{"formula": "Ba0.5Sr0.5Sn0.25Ti0.75O3/Ba0.5Pb0.5TiO3 (substrate: CaZrO3(001))", "xc": "an ML model of a dielectric-dependent hybrid+SOC", "remark": "this method failed a lab check", "hole barrier from the first layer into the second [eV]": -0.84}
{"formula": "BaTiO3/PbTiO3 (substrate: PrScO3(001))", "xc": "an ML model of a dielectric-dependent hybrid+SOC", "remark": "this method failed a lab check", "hole barrier from the first layer into the second [eV]": -0.83}